Machine-learning estimates, not calculations

| compound | space group | system | method | remark | result |
|---|---|---|---|---|---|
| A-La2O3 | - | Si_O-Li_i complex | surrogate HSE06 | shallow levels aren't counted | E(+1/0) − E_VBM 3.31 eV |
| c-BN | - | interstitial H in the first coordination shell of Zr substituting for B | surrogate HSE06 | shallow levels aren't counted | ε(+2/0) above the valence band maximum 2.8 eV |
| m-ZrO2 | - | I_O-Ta_Zr pair | ML-HSE06 | shallow levels aren't counted | transition level above valence band (0/-1) 4.72 eV |
| monoclinic HfO2 | P21/c | nearest-neighbor pair of phosphorus on the hafnium site and calcium in place of one hafnium atom | surrogate HSE06 | shallow levels aren't counted | +2/+1 thermodynamic level (from VBM) 0.21 eV |
| alpha-GaN | - | Na_Ga substitutional defect and a single Ga vacancy on neighbouring sites | ML-HSE06 | shallow levels aren't counted | ε(-2/-4) above the valence band maximum 2.53 eV |
| cubic calcium fluoride | Fm-3m | interstitial vanadium atom neighboring silver substituting for calcium | ML-estimated DFT-HSE06 | shallow levels aren't counted | trap level Et − Ev (3-/2-) 9.41 eV |
| zinc-blende AlAs | F-43m | nearest-neighbour configuration of an extra As atom between lattice sites and a vacancy left by a missing Al atom | ML-predicted HSE06 | shallow levels aren't counted | transition level above valence band (0/-1) 1.35 eV |
| diamond cubic Si | Fd-3m | interstitial Co next to interstitial O | ML-predicted HSE06 | shallow levels aren't counted | +1/0 ionization level above the VBM 1.11 eV |
| zinc-blende InP | - | Mo in place of one In atom paired with an extra, interstitial Ni atom | ML-HSE06 | shallow levels aren't counted | E(+3/+2) − E_VBM 0.16 eV |
| zinc-blende ZnSe | F-43m | Mo-on-Zn substitution and Si at a site normally held by Zn on neighbouring sites | surrogate HSE06 | shallow levels aren't counted | ε(+3/+2) − E_V 0.58 eV |
| cubic Y2O3 | Ia-3 | interstitial Cu atom immediately neighbouring substitutional C on the O site | ML-predicted HSE06 | shallow levels aren't counted | +3/+2 charge-state transition energy above the VBM 2.63 eV |
| zinc-blende GaAs | F-43m | complex of substitutional Ga on the As sublattice and a F atom at an interstitial site | ML-estimated HSE06 | shallow levels aren't counted | -1/-2 level relative to the VBM 1.13 eV |
| zinc-blende ZnTe | - | Cd occupying one Zn site paired with Cu at a site normally held by Zn at nearest-neighbour distance | ML-estimated HSE06 | shallow levels aren't counted | position of the 0/-1 level above the VBM 0.32 eV |
| wurtzite AlN | P63mc | nearest-neighbour pair of an extra Fe atom between lattice sites and Li substituting for Al | estimated HSE06 | shallow levels aren't counted | (+2/+1) level measured from the valence band maximum 0.83 eV |
| zinc-blende SiGe | - | nearest-neighbour configuration of the H interstitial and a single Pt atom replacing Si, an ordered alloy | estimated HSE06 | shallow levels aren't counted | thermodynamic charge transition level (0/-1) from the valence band 0.58 eV |
| bulk 2H-WS2 | - | complex of a S vacancy and a Be interstitial | estimated HSE06 | shallow levels aren't counted | transition level above valence band (+1/0) 0.64 eV |
| orthorhombic Si2N2O | - | Ni_i interstitial beside carbon in place of one nitrogen atom | ML-predicted HSE06 | shallow levels aren't counted | thermodynamic charge transition level (+1/0) from the valence band 1.88 eV |
| α-Al2O3 | R-3c | Ga-on-O substitution immediately neighbouring the Sr-on-Al substitution | ML-predicted HSE06 | shallow levels aren't counted | -1/-2 charge-state transition energy above the VBM 4.96 eV |
| hafnon (HfSiO4) | - | P on Hf's site next to Re on Hf's site | ML-HSE06 | shallow levels aren't counted | (+3/+2) level measured from the valence band maximum 2.26 eV |
| wurtzite BeO | P63mc | N_O-Li_i complex | surrogate HSE06 | shallow levels aren't counted | transition level above valence band (+1/0) 1.7 eV |
| 2H-MoS2 | P63/mmc | one Ti atom in place of a host Mo atom immediately neighbouring one Na atom in place of a host Mo atom | ML-predicted HSE06 | shallow levels aren't counted | -2/-3 ionization level above the VBM 1.13 eV |
| anatase TiO2 | - | one La atom in place of a host Ti atom with the Fe-on-Ti substitution as its nearest neighbour | ML-estimated HSE06 | shallow levels aren't counted | transition level above valence band (+2/+1) 0.78 eV |
| β-Ga2O3 | - | substitutional molybdenum on the gallium sublattice beside lithium on the gallium site | estimated HSE06 | shallow levels aren't counted | thermodynamic +2/+1 level above the valence band 0.79 eV |
| α-quartz SiO2 | - | interstitial Li atom with the V_O defect as its nearest neighbour | estimated HSE06 | shallow levels aren't counted | energy of the +1/0 transition above the valence band top 5.91 eV |
| bixbyite In2O3 | Ia-3 | vacancy on the In sublattice and substitutional Hf on the In site side by side | estimated HSE06 | shallow levels aren't counted | ε(+2/+1) referenced to the valence band edge 0.49 eV |
| 4H-SiC | - | nearest-neighbor pair of a N_i interstitial and an extra, interstitial Cu atom | surrogate HSE06 | shallow levels aren't counted | energy of the +2/+1 transition above the valence band top 0.35 eV |
| β-Si3N4 | - | nearest-neighbor pair of a C interstitial and Ba at a Si site | estimated HSE06 | shallow levels aren't counted | transition level above valence band (-1/-2) 3.47 eV |
| tetragonal SrTiO3 | I4/mcm | nearest-neighbour pair of Mg at a site normally held by Sr and C substituting for Ti | ML-HSE06 | shallow levels aren't counted | (+2/+1) level measured from the valence band maximum 0.48 eV |
| diamond | - | As on C's site next to Nb on C's site | surrogate HSE06 | shallow levels aren't counted | (0/-1) level measured from the valence band maximum 4.65 eV |
| cubic BAs | F-43m | Si_As substitution next to a N_i interstitial | surrogate HSE06 | shallow levels aren't counted | transition level for -1/-2 relative to the VBM 1.49 eV |
| HfZrO4 | Pc | K_Zr substitution next to La substituting for Zr, an ordered alloy | ML-HSE06 | shallow levels aren't counted | energy of the +1/0 transition above the valence band top 0.69 eV |
| wurtzite ZnO | - | 1NN complex of the S-on-O substitution with the Ca_Zn substitutional defect | estimated HSE06 | shallow levels aren't counted | thermodynamic +2/0 level above the valence band 0.27 eV |